Estimated by a model fitted to DFT

Q: What does surrogate r²SCAN+rVV10 give for P-6m2 WC(10-10) on Pm-3m LaCd(110)?
A: The work of separation is 3.24 J/m2.

Q: What does surrogate r²SCAN+rVV10 give for orthorhombic NiSi(111) on top of hexagonal Ho(0001)?
A: The work of separation is 3.74 J/m2.

Q: What does surrogate r²SCAN+rVV10 give for bcc W(110) on top of orthorhombic KO(010) (remark: this method failed a lab check: work of separation)?
A: The work of separation is 0.51 J/m2.

Task: estimate the surrogate r²SCAN+rVV10 result for cubic NiMnSb(110) on top of SiC(100) [F4̄3m] (remark: this method failed a lab check: work of separation).
Answer: work of separation 3.31 J/m2

Q: What does surrogate r²SCAN+rVV10 give for AuCu3-type TmIn₃(100) on top of tetragonal Ti₂N(111)?
A: The work of separation is 2.89 J/m2.

Task: estimate the surrogate r²SCAN+rVV10 result for orthorhombic GaO₂H(100) on top of cubic Ge(100).
Answer: work of separation 0.55 J/m2

Task: estimate the surrogate r²SCAN+rVV10 result for Immm Nb3B4(001) on R-3c Ga2O3(01-12) (remark: this method failed a lab check: work of separation).
Answer: work of separation 2.81 J/m2

Q: What does surrogate r²SCAN+rVV10 give for β′-TaRu(101) on top of cubic ZrMo₂(110)?
A: The work of separation is 4.88 J/m2.

Q: What does surrogate r²SCAN+rVV10 give for Au(001) on top of calcium hexaboride-structured LaB₆(111) (remark: this method has passed no lab check, and failed one on pairs that react)?
A: The work of separation is 1.78 J/m2.

Task: estimate the surrogate r²SCAN+rVV10 result for Pm-3m Cu3Au(100) on Pm-3n W(100).
Answer: work of separation 4.79 J/m2

Q: What does surrogate r²SCAN+rVV10 give for orthorhombic Nb₂B₃(010) on top of tetragonal Cs₂HgO₂(001) (remark: this method failed a lab check: work of separation)?
A: The work of separation is 0.44 J/m2.

Q: What does surrogate r²SCAN+rVV10 give for orthorhombic Zr₂Se(100) on top of WC-type ZrTe(101̄0)?
A: The work of separation is 0.87 J/m2.